Rough figures, taken from calculations and perturbed at random.

Method: approximate r²SCAN; property: (0/-) defect level above the top of the valence band; structure: Ga on Al's site next to Zn on Al's site in α-Al2O3 (R-3c); value: about 0.49 eV.
When the As_Ga–Be_Ga complex in ZB gallium(III) arsenide is treated with approximate HSE, the (+/0) defect level above the top of the valence band is 0.5 eV.
The approximate dielectric-dependent hybrid with spin–orbit coupling data give the CBO (PbGeO3 − AgTa0.5Nb0.5O3) for an AgTa0.5Nb0.5O3/PbGeO3 heterostructure on a (001) PbGeO3 substrate (remark: this method failed a lab check: barrier for electrons) as about -1.6 eV.
Using approximate r²SCAN, we find that the GB segregation free energy for Co-doped Mo at 700 K is about -1.01 eV.
